Machine-learning estimates, not calculations

ML-predicted HSE06 run on cubic BN, substitutional Ga on the B site with an interstitial Li atom as its nearest neighbour finished: association energy for Ga_B(0) + Li_i(0) → Ga_B–Li_i(0) = 1.31 eV
ML-predicted HSE06 run on α-quartz SiO2, complex of Ag at a Si site and F substituting for O finished: energy released by the reaction Ag_Si(-1) + F_O(+1) → Ag_Si–F_O(0) = 3.14 eV
ML-estimated HSE06 run on MgO in Fm-3m, Al_Mg-P_O complex finished: stabilization energy of the pair in Al_Mg(+1) + P_O(+5) → Al_Mg–P_O(+6) = -1.24 eV
ML-HSE06 run on cubic CaF2, nearest-neighbour pair of a single N atom replacing F and the I_F substitutional defect finished: E_B (neutral) = 1.88 eV
ML-HSE06 run on germanium, Si on the Ge site paired with an extra, interstitial Na atom finished: binding energy at E_F = mid-gap = -0.01 eV
ML-estimated HSE06 run on zinc-blende SiGe in F-43m, nearest-neighbor pair of substitutional Zn on the Si sublattice and Sn substituting for Ge, an ordered alloy finished: binding energy (positive if they attract) (between neutral defects) = 0.21 eV
ML-estimated HSE06 run on 2H-WS2 in P63/mmc, Nb atom occupying a W site next to an extra, interstitial Na atom finished: complex binding energy for total charge 0 = 0.46 eV
ML-predicted HSE06 run on β-Ga2O3, Cr at an interstitial site adjacent to the F_i defect finished: neutral-state association energy = 3.19 eV